Machine-learning estimates, not calculations

Calculations on the Sc$_\text{C}$-Ta$_\text{Si}$ associate in 4H-SiC with ML-estimated HSE06 hybrid DFT (remark: shallow levels aren't counted) yield a charge-state transition level (+3/+2) under the CBM of 3.08 eV. Calculations on migration of the palladium interstitial in polar orthorhombic HfO$_2$ (q = 0) with surrogate HSE06 hybrid DFT yield a migration barrier of 1.11 eV.